{"formula": "amorphous Al0.5Y0.5O0.91N0.39/4H-SiC", "xc": "ML-r2SCAN with hybrid band edges", "remark": "a learned potential made the glass; this method failed a lab check", "electron barrier [eV]": 0.3}
{"formula": "amorphous Ti0.6Hf0.4O1.71N0.19/Si", "xc": "ML-r2SCAN with hybrid band edges", "remark": "a learned potential made the glass; this method failed a lab check", "electron barrier [eV]": 0.2}
{"formula": "amorphous Ga0.7Hf0.3O1.65/3C-SiC", "xc": "ML-r2SCAN with hybrid band edges", "remark": "a learned potential made the glass; this method failed a lab check", "electron barrier [eV]": 0.8}
{"formula": "amorphous Tb0.5Si0.5O1.27N0.32 on GaN", "xc": "ML-r2SCAN with hybrid band edges", "remark": "a learned potential made the glass; this method failed a lab check; 4f levels left out", "electron barrier [eV]": 2.3}
{"formula": "amorphous Ta0.9Y0.1O1.75N0.44/Si", "xc": "ML-r2SCAN with hybrid band edges", "remark": "a learned potential made the glass; this method failed a lab check", "electron barrier [eV]": 0.4}
{"formula": "amorphous Y0.7La0.3O0.91N0.39/3C-SiC", "xc": "ML-r2SCAN with hybrid band edges", "remark": "a learned potential made the glass; this method failed a lab check", "electron barrier [eV]": 1.5}
{"formula": "amorphous Pr0.8B0.2O1.5 on Si", "xc": "ML-r2SCAN with hybrid band edges", "remark": "a learned potential made the glass; this method failed a lab check; 4f levels left out", "electron barrier [eV]": 2.0}
{"formula": "amorphous Ti0.7Y0.3O1.85/Si", "xc": "ML-r2SCAN with hybrid band edges", "remark": "a learned potential made the glass; this method failed a lab check", "electron barrier [eV]": 0.4}
{"formula": "amorphous B2Hf2O7 on 3C-SiC", "xc": "ML-r2SCAN with hybrid band edges", "remark": "a learned potential made the glass; this method failed a lab check", "electron barrier [eV]": 2.8}
{"formula": "amorphous Ta0.9Sc0.1O2.4/monolayer MoSe2", "xc": "ML-r2SCAN with hybrid band edges", "remark": "a learned potential made the glass; this method failed a lab check", "electron barrier [eV]": 0.8}
{"formula": "amorphous Al0.9Sc0.1O1.5/InGaAs2", "xc": "ML-r2SCAN with hybrid band edges", "remark": "a learned potential made the glass; this method failed a lab check", "electron barrier [eV]": 3.1}
{"formula": "amorphous PrYO3 on Si", "xc": "ML-r2SCAN with hybrid band edges", "remark": "a learned potential made the glass; this method failed a lab check; 4f levels left out", "electron barrier [eV]": 1.7}